Estimates for ideal, clean interfaces

Calculations on CoAl (110) (Pm-3m) grown on Li<sub>2</sub>Te (111) (Fm-3m) with estimated r2SCAN+rVV10 (remark: this method failed a lab check: work of separation) yield a work of separation (WoS) of 0.8 J/m².

Calculations on PrMg<sub>2</sub> (111) (Fd-3m) grown on BaCO<sub>3</sub> (100) (Pnma) with estimated r2SCAN+rVV10 (remark: this method failed a lab check: work of separation) yield a work of separation (WoS) of 0.85 J/m².

Calculations on BaAg<sub>5</sub> (10-10) (P6/mmm) grown on BN (0001) (P6<sub>3</sub>/mmc) with estimated r2SCAN+rVV10 (remark: this method failed a lab check: work of separation) yield a work of separation (WoS) of 0.47 J/m².

Calculations on a Cu (111) coating on Ta<sub>2</sub>B (101) with estimated r2SCAN+rVV10 (remark: this method has passed no lab check, and failed one on pairs that react) yield an interfacial cleavage energy of 3.91 J/m².

Calculations on HoRh (111) (Pm-3m) grown on Fe<sub>4</sub>N (111) (Pm-3m) with estimated r2SCAN+rVV10 yield a work of separation (WoS) of 3.6 J/m².

With estimated r2SCAN+rVV10, we obtain for CoSn<sub>2</sub> (100) (I4/mcm) grown on CdS (10-10) (P6<sub>3</sub>mc) (remark: this method failed a lab check: work of separation) a work of separation (WoS) of 0.67 J/m².

Calculations on Ba<sub>2</sub>Nb<sub>5</sub>O<sub>9</sub> (001) (P4/mmm) grown on NdMg<sub>2</sub> (100) (Fd-3m) with estimated r2SCAN+rVV10 yield a work of separation (WoS) of 2.17 J/m².

Calculations on CuInSe<sub>2</sub> (101) (I-42d) grown on InSe (0001) (P6<sub>3</sub>/mmc) with estimated r2SCAN+rVV10 yield a work of separation (WoS) of 0.17 J/m².

With estimated r2SCAN+rVV10, we obtain for Pm-3m RuAl(111) on F-43m NiMnSb(111) a work of separation (WoS) of 5.72 J/m².

Calculations on Sc<sub>4</sub>C<sub>3</sub> (100) (I-43d) grown on Y<sub>2</sub>Ti<sub>2</sub>O<sub>7</sub> (100) (Fd-3m) with estimated r2SCAN+rVV10 yield a work of separation (WoS) of 2.56 J/m².

With estimated r2SCAN+rVV10, we obtain for Fe<sub>3</sub>Al<sub>2</sub>Si<sub>4</sub> (010) (Cmcm) grown on Nd<sub>2</sub>O<sub>2</sub>Te (103) (I4/mmm) (remark: this method failed a lab check: work of separation) a work of separation (WoS) of 1.45 J/m².

Calculations on YIr<sub>2</sub> (110) (Fd-3m) grown on AlInAs<sub>2</sub> (100) (P-4m2) [zincblende (110)] with estimated r2SCAN+rVV10 (remark: this method failed a lab check: work of separation) yield a work of separation (WoS) of 2.63 J/m².

With estimated r2SCAN+rVV10, we obtain for a Sr (001) coating on CeO<sub>2</sub> (110) (remark: this method failed a lab check: a work of adhesion's change between two substrates) an interfacial cleavage energy of 2.15 J/m².

Calculations on YNi<sub>2</sub> (111) (Fd-3m) grown on PtCoO<sub>2</sub> (0001) (R-3m) with estimated r2SCAN+rVV10 yield a work of separation (WoS) of 5.5 J/m².

With estimated r2SCAN+rVV10, we obtain for Fm-3m ScS(100) on P21/c LaTaO4(001) (remark: this method failed a lab check: work of separation) a work of separation (WoS) of 1.04 J/m².

With estimated r2SCAN+rVV10, we obtain for Po (100) (Pm-3m) grown on ZrN (100) (Fm-3m) a work of separation (WoS) of 1.77 J/m².

With estimated r2SCAN+rVV10, we obtain for Fddd TiSi2(001) on I4/m Nb4N5(100) a work of separation (WoS) of 2.36 J/m².

Calculations on Hf (10-11) (P6<sub>3</sub>/mmc) grown on LaGa<sub>2</sub> (0001) (P6/mmm) with estimated r2SCAN+rVV10 yield a work of separation (WoS) of 3.18 J/m².

Calculations on P63/mmc Zr(10-11) on R-3 SbI3(10-11) with estimated r2SCAN+rVV10 (remark: this method failed a lab check: work of separation) yield a work of separation (WoS) of 2.74 J/m².

With estimated r2SCAN+rVV10, we obtain for Pt<sub>2</sub>B (0001) (P6<sub>3</sub>/mmc) grown on Al<sub>6</sub>Ge<sub>5</sub> (10-11) (R-3c) (remark: this method failed a lab check: work of separation) a work of separation (WoS) of 3.15 J/m².

Calculations on Zr<sub>3</sub>AlN (001) (Cmcm) grown on Y<sub>3</sub>Ge<sub>5</sub> (011) (Fdd2) with estimated r2SCAN+rVV10 yield a work of separation (WoS) of 2.5 J/m².

Calculations on ScS (100) (Fm-3m) grown on Pt<sub>5</sub>Se<sub>4</sub> (001) (P2<sub>1</sub>/c) with estimated r2SCAN+rVV10 yield a work of separation (WoS) of 1.67 J/m².

Calculations on P63mc CdBr2(0001) [4H polytype] on F-43m ZnSe(111)B with estimated r2SCAN+rVV10 yield a work of separation (WoS) of 0.3 J/m².

Calculations on MoC (11-20) (P-6m2) grown on Ge<sub>2</sub>ON<sub>2</sub> (100) (Cmc2<sub>1</sub>) with estimated r2SCAN+rVV10 (remark: this method failed a lab check: work of separation) yield a work of separation (WoS) of 3.11 J/m².